ML-DFT (r2SCAN) gives C8H20N22O6 (P-1) a r2SCAN electronic dielectric constant of 2.87.

ML-DFT (r2SCAN) predicts that the neutral point defect v(Mo) in monoclinic Eu2Mo3O12 (Mo-rich) has a formation energy of 10.44 eV.

ML-r2SCAN with HSE06 band edges gives the point defect Li(Zn) in CdZnS2 (Pna2_1) (remark: further charges may be stable) a (0/-) level relative to the valence band maximum of 0.28 eV.

ML-hybrid DFT (HSE06) predicts that Ra vacancy in RaPtS2 (Cmcm) (remark: further charges may be stable) has a (0/-) level relative to the valence band maximum of 0.12 eV.

ML-r2SCAN+rVV10 gives monolayer BiOBr on Pt(111) an unrelaxed interfacial cleavage energy of 0.48 J m⁻².

ML-r2SCAN+rVV10 predicts that C30H30O4 (P-1) has an effective hole mass of 8.3 m_0.

ML-RPBE predicts that a (1 1 1) slab of Pt (Fm-3m) has an O adsorption energy (RPBE) of 1.50 eV.

ML-DFT (r2SCAN) gives Mg3Ni21Bi3As4 (Cmcm) a ΔH_f of -0.13 eV per atom.